ML-DFT-HSE06 predicts that W2BeCuN4 in Pmn21, no. 31 has a predicted VBM–CBM gap of 0.1 eV.
ML-DFT-HSE06 gives Li4Ti2Te3PtO14 in Fddd, no. 70 a predicted VBM–CBM gap of 3.1 eV.